formula, functional, remark, electron barrier from the first layer into the second [eV]
"interface of Ga0.25Al0.75Sb with GaSb, (110) orientation, at the in-plane lattice constant of GaSb", ML-HSE06 with spin–orbit coupling, this method failed a lab check, -0.4
"interface of Al0.875In0.125Sb with Ga0.8125In0.1875As, (001) orientation, at the in-plane lattice constant of InAs", ML-HSE06 with spin–orbit coupling, this method failed a lab check, -1.2
"interface of Ga0.5Al0.5As with Al0.75In0.25P, (001) orientation, at the in-plane lattice constant of InP", ML-HSE06 with spin–orbit coupling, this method failed a lab check, -0.3
"interface of Ga0.1875Al0.8125N with Al0.8125In0.1875N, (0001) orientation, at the in-plane lattice constant of AlN", ML-HSE06 with spin–orbit coupling, this method failed a lab check, -0.9
"interface of Ga0.9375In0.0625As with Al0.125Ga0.875As0.5P0.5, (001) orientation, at the in-plane lattice constant of GaAs", ML-HSE06 with spin–orbit coupling, this method failed a lab check, 0.4
"interface of Mg0.75Cd0.25S with In0.3125Al0.3125Ga0.375P, (001) orientation, at the in-plane lattice constant of GaAs", ML-HSE06 with spin–orbit coupling, this method failed a lab check, 0.0
"interface of AlP with In0.375Al0.625As0.125P0.875, (110) orientation, at the in-plane lattice constant of Cd0.625Mg0.375S", ML-HSE06 with spin–orbit coupling, this method failed a lab check, 0.3
"interface of Al0.0625Ga0.9375As0.5625Sb0.4375 with AlSb0.625As0.375, (001) orientation, at the in-plane lattice constant of GaSb", ML-HSE06 with spin–orbit coupling, this method failed a lab check, 0.6
"interface of InP0.75As0.25 with In0.4375Al0.125Ga0.4375As0.5P0.5, (001) orientation, at the in-plane lattice constant of GaSb", ML-HSE06 with spin–orbit coupling, this method failed a lab check, 0.1
"interface of Ga0.9375In0.0625As with Al0.0625Ga0.9375As0.75P0.25, (001) orientation, at the in-plane lattice constant of In0.25Ga0.75P", ML-HSE06 with spin–orbit coupling, this method failed a lab check, 0.3
"interface of Ga0.75In0.25P with AlSb0.3125As0.6875, (001) orientation, at the in-plane lattice constant of InP", ML-HSE06 with spin–orbit coupling, this method failed a lab check, 0.3
"interface of In0.1875Al0.8125As0.5625Sb0.4375 with Ga0.125Al0.875P, (001) orientation, at the in-plane lattice constant of AlAs0.75P0.25", ML-HSE06 with spin–orbit coupling, this method failed a lab check, -0.2
In0.375Ga0.625As0.8125Sb0.1875/Cd0.625Mg0.375S0.6875Se0.25Te0.0625 on Zn0.25Cd0.75Se(001), ML-HSE06 with spin–orbit coupling, this method failed a lab check, 0.4
"interface of GaAs with Al0.3125In0.6875As, (001) orientation, at the in-plane lattice constant of Si0.25Ge0.75", ML-HSE06 with spin–orbit coupling, this method failed a lab check, -0.2
"interface of Ga0.875In0.125As with Ga0.4375In0.5625P, (110) orientation, at the in-plane lattice constant of GaAs", ML-HSE06 with spin–orbit coupling, this method failed a lab check, 0.2
"interface of Mg0.875Cd0.125Te with Hg0.125Zn0.375Cd0.5Te, (001) orientation, at the in-plane lattice constant of CdTe", ML-HSE06 with spin–orbit coupling, this method failed a lab check, -0.9